- PbZr0.25Ti0.75O3/KNbO3 on SrSn0.75Ti0.25O3(001): an ML model of a dielectric-dependent hybrid+SOC (remark: this method failed a lab check) conduction band offset of KNbO$_3$ with respect to PbZr$_{0.25}$Ti$_{0.75}$O$_3$ -0.39 eV
- β-Al0.75Ga1.25O3/β-Al0.25In0.25Ga1.5O3 on β-Al0.25Ga1.75O3(−201): an ML model of a dielectric-dependent hybrid+SOC (remark: this method failed a lab check) conduction band offset of β-Al$_{0.25}$In$_{0.25}$Ga$_{1.5}$O$_3$ with respect to β-Al$_{0.75}$Ga$_{1.25}$O$_3$ -0.50 eV